Machine-learning estimates, not calculations

In(101) on MoSi2(001) (molybdenum disilicide structure); ML-estimated r²SCAN+rVV10 (remark: this method has passed no lab check, and failed one on pairs that react); ideal work of separation (W_sep): 1.65 J/m^2
MoO2(10-1) (P21/c) on AlPO4(10-10) (P3121); ML-estimated r²SCAN+rVV10 (remark: this method failed a lab check: work of separation); separation work: 1.31 J/m^2
Ti5Si3(10-11) (P63/mcm) on PtSi(101) (Pnma); ML-estimated r²SCAN+rVV10; separation work: 3.71 J/m^2
Fe(110) bonded to WSi-terminated W5Si3(110); ML-estimated r²SCAN+rVV10 (remark: this method has passed no lab check, and failed one on pairs that react); ideal work of separation (W_sep): 4.91 J/m^2
SrF2(111) (Fm-3m) on AgInSe2(110) (I-42d); ML-estimated r²SCAN+rVV10; separation work: 0.33 J/m^2
Nb3B2(111) (P4/mbm) on TlI(111) (Cmcm); ML-estimated r²SCAN+rVV10 (remark: this method failed a lab check: work of separation); separation work: 1.56 J/m^2
Cmcm ZrSi2(010) on Pm-3m Ba3SnO(110); ML-estimated r²SCAN+rVV10; separation work: 1.16 J/m^2
HfO2(010) (Pbca) on ZnPtF6(01-12) (R-3); ML-estimated r²SCAN+rVV10; separation work: 1.6 J/m^2
I-4 Zr3Te(110) on Fm-3m ZrN(100); ML-estimated r²SCAN+rVV10; separation work: 2.88 J/m^2
C2/m Sr2Ru3O10(10-1) on P4/nmm ZrS(001); ML-estimated r²SCAN+rVV10; separation work: 2.54 J/m^2
P21/m Ir4Si5(001) on Pbam PbZrO3(011); ML-estimated r²SCAN+rVV10 (remark: this method failed a lab check: work of separation); separation work: 2.29 J/m^2
ZrCoBi(110) (F-43m) on GaN(110) (F-43m); ML-estimated r²SCAN+rVV10; separation work: 2.4 J/m^2
MoO2(100) (P42/mnm) on Rb2HgO2(101) (I4/mmm); ML-estimated r²SCAN+rVV10 (remark: this method failed a lab check: work of separation); separation work: 0.37 J/m^2
Pnma Cr3C(011) on Cmcm BaPd(111); ML-estimated r²SCAN+rVV10; separation work: 2.32 J/m^2
Ti(0001) bonded to LaInO3(001); ML-estimated r²SCAN+rVV10 (remark: this method failed a lab check: a work of adhesion's change between two substrates); ideal work of separation (W_sep): 4.17 J/m^2
CuAu3(110) (Pm-3m) on Ca(110) (Fm-3m); ML-estimated r²SCAN+rVV10; separation work: 3.45 J/m^2